Estimates, from a fitted model

Columns: ML-estimated hardness [HV]; ML-estimated formation enthalpy per atom [eV/atom]; ML-estimated Debye temperature [K]; ML-estimated volume per atom [Å³]; ML-estimated Hill shear modulus [GPa]
MgAsPd₅, 310, -0.52, 291, 15.39, 54
RhN6, 411, 0.69, 306, 13.42, 19
Ti₀.₉₃Nb₀.₀₇, 262, -0.02, 341, 17.59, 39
Ti₃Ge, 922, -0.48, 375, 16.29, 62
Ta5SiB2, 2373, -0.68, 439, 13.81, 170
Hf₅GaSn₂, 570, -0.55, 259, 20.9, 62
Cd2LiAlSi2, 543, -0.13, 380, 19.77, 46
Ga₀.₄La₀.₆Al₂Te₃, 189, -0.79, 201, 29.7, 18
LaErCuS₃, 322, -1.93, 281, 21.4, 36
Zr0.79W0.21C, 2705, -0.87, 645, 12.32, 180